Estimates, from a fitted model

Table. ML-estimated band gap [electron volts].
CaAl1.96Cr0.04S4 (calcium aluminum chromium sulfide) = 4.17
InAlCdSe4 (indium aluminum cadmium selenide) = 2.41
Lu1.98Nd0.02Si3O10 = 7.17
Ti0.54Ta0.46S2 (titanium tantalum sulfide) = 0.46
Y2O6S0.95Se0.05 = 6.56
Cs1 F3 I1 N1 = 3.25
Cu2CdSnSe0.6O0.4S3 = 1.30
Sr2CaMoS6 (strontium calcium molybdenum sulfide) = 1.61